Task: estimate the ML-DFT (r2SCAN) result for amorphous SiO$_2$/HfO$_2$ with a mixed-oxide dipole layer (75% B, 25% Y) (remark: a learned potential made the glass; this method failed a lab check; the HfO2 is largely crystalline).
Answer: threshold shift -0.229 V

Task: estimate the ML-DFT (r2SCAN) result for amorphous SiO$_2$/HfO$_2$ with a mixed-oxide dipole layer (75% In, 25% Nb) (remark: a learned potential made the glass; this method failed a lab check; the HfO2 is largely crystalline).
Answer: threshold shift -0.121 V

Q: What does ML-DFT (r2SCAN) give for amorphous SiO$_2$/HfO$_2$ with a mixed-oxide dipole layer (75% Sn, 25% Zr) (remark: a learned potential made the glass; this method failed a lab check; the HfO2 is largely crystalline)?
A: The threshold shift is -0.057 V.

Task: estimate the ML-DFT (r2SCAN) result for amorphous SiO$_2$/HfO$_2$ with a mixed-oxide dipole layer (75% Ta, 25% Sn) (remark: a learned potential made the glass; this method failed a lab check; the HfO2 is largely crystalline).
Answer: threshold shift -0.218 V

Q: What does ML-DFT (r2SCAN) give for amorphous SiO$_2$/HfO$_2$ with a mixed-oxide dipole layer (75% Sm, 25% Sr) (remark: a learned potential made the glass; this method failed a lab check; the HfO2 is largely crystalline)?
A: The threshold shift is -0.714 V.

Task: estimate the ML-DFT (r2SCAN) result for amorphous SiO2/HfO2 with an oxide layer of 50% Ra and 50% Po (remark: a learned potential made the glass; this method failed a lab check; the HfO2 is largely crystalline).
Answer: threshold shift -1.308 V

Q: What does ML-DFT (r2SCAN) give for amorphous SiO$_2$/HfO$_2$ with a mixed-oxide dipole layer (75% Li, 25% Ra) (remark: a learned potential made the glass; this method failed a lab check; the HfO2 is largely crystalline)?
A: The threshold shift is -1.036 V.

Q: What does ML-DFT (r2SCAN) give for amorphous SiO$_2$/HfO$_2$ with a mixed-oxide dipole layer (50% Ag, 50% Be) (remark: a learned potential made the glass; this method failed a lab check; the HfO2 is largely crystalline)?
A: The threshold shift is -0.625 V.

Task: estimate the ML-DFT (r2SCAN) result for amorphous SiO2/HfO2 with an oxide layer of 75% B and 25% Nd (remark: a learned potential made the glass; this method failed a lab check; the HfO2 is largely crystalline).
Answer: threshold shift -0.312 V

Task: estimate the ML-DFT (r2SCAN) result for amorphous SiO$_2$/HfO$_2$ with a mixed-oxide dipole layer (75% Sm, 25% W) (remark: a learned potential made the glass; this method failed a lab check; the HfO2 is largely crystalline).
Answer: threshold shift -0.359 V

Q: What does ML-DFT (r2SCAN) give for the a-SiO$_2$/promethium oxide/a-HfO$_2$ heterostructure with an interlayer cation sheet density of 10.9×10¹⁴ cm⁻² (remark: a learned potential made the glass; this method failed a lab check; the HfO2 is largely crystalline)?
A: The threshold shift is -0.546 V.

Task: estimate the ML-DFT (r2SCAN) result for amorphous SiO2/HfO2 with an oxide layer of 75% Pa and 25% Be (remark: a learned potential made the glass; this method failed a lab check; the HfO2 is largely crystalline).
Answer: threshold shift -0.141 V

Task: estimate the ML-DFT (r2SCAN) result for the a-SiO$_2$/a-HfO$_2$ heterostructure with a ternary oxide interlayer of 50 cation% Sc and 50 cation% P at a cation sheet density of 3.6×10¹⁴ cm⁻² (remark: a learned potential made the glass; this method failed a lab check; the HfO2 is largely crystalline).
Answer: threshold shift -0.272 V

Q: What does ML-DFT (r2SCAN) give for amorphous SiO$_2$/HfO$_2$ with a mixed-oxide dipole layer (75% B, 25% In) (remark: a learned potential made the glass; this method failed a lab check; the HfO2 is largely crystalline)?
A: The threshold shift is -0.127 V.

Task: estimate the ML-DFT (r2SCAN) result for amorphous SiO$_2$/HfO$_2$ with a mixed-oxide dipole layer (75% Cs, 25% Lu) (remark: a learned potential made the glass; this method failed a lab check; the HfO2 is largely crystalline).
Answer: threshold shift -1.739 V

Task: estimate the ML-DFT (r2SCAN) result for amorphous SiO$_2$/HfO$_2$ with a mixed-oxide dipole layer (50% Si, 50% Tl) (remark: a learned potential made the glass; this method failed a lab check; the HfO2 is largely crystalline).
Answer: threshold shift -0.809 V

Task: estimate the ML-DFT (r2SCAN) result for amorphous SiO2/HfO2 with an oxide layer of 75% Ba and 25% Pb (remark: a learned potential made the glass; this method failed a lab check; the HfO2 is largely crystalline).
Answer: threshold shift -1.317 V

Task: estimate the ML-DFT (r2SCAN) result for amorphous SiO$_2$/HfO$_2$ with a mixed-oxide dipole layer (75% B, 25% C) (remark: a learned potential made the glass; this method failed a lab check; the HfO2 is largely crystalline).
Answer: threshold shift -0.285 V

Task: estimate the ML-DFT (r2SCAN) result for amorphous SiO2/HfO2 with an oxide layer of 50% Al and 50% Hg (remark: a learned potential made the glass; this method failed a lab check; the HfO2 is largely crystalline).
Answer: threshold shift -0.457 V

Task: estimate the ML-DFT (r2SCAN) result for amorphous SiO2/HfO2 with an oxide layer of 50% La and 50% Sc (remark: a learned potential made the glass; this method failed a lab check; the HfO2 is largely crystalline).
Answer: threshold shift -0.418 V

Task: estimate the ML-DFT (r2SCAN) result for amorphous SiO$_2$/HfO$_2$ with a mixed-oxide dipole layer (75% Lu, 25% Ag) (remark: a learned potential made the glass; this method failed a lab check; the HfO2 is largely crystalline).
Answer: threshold shift -0.592 V

Q: What does ML-DFT (r2SCAN) give for amorphous SiO$_2$/HfO$_2$ with a mixed-oxide dipole layer (75% Mo, 25% Te) (remark: a learned potential made the glass; this method failed a lab check; the HfO2 is largely crystalline)?
A: The threshold shift is -0.489 V.

Task: estimate the ML-DFT (r2SCAN) result for amorphous SiO2/HfO2 with an oxide layer of 75% Ti and 25% La (remark: a learned potential made the glass; this method failed a lab check; the HfO2 is largely crystalline).
Answer: threshold shift -0.219 V

Q: What does ML-DFT (r2SCAN) give for the a-SiO$_2$/strontium oxide/a-HfO$_2$ heterostructure with an interlayer cation sheet density of 10.9×10¹⁴ cm⁻² (remark: a learned potential made the glass; this method failed a lab check; the HfO2 is largely crystalline)?
A: The threshold shift is -1.148 V.